Q: What does ML-r²SCAN give for the neutral Va_Ca defect in Sn2In3RhCa3 (P-62m) (Ca-rich)?
A: The E_f is 2.90 eV.

Q: What does ML-r²SCAN give for the neutral Va_O defect in Ir2Mo2SnTiO12 (Cmmm) (O-rich)?
A: The E_f is 4.00 eV.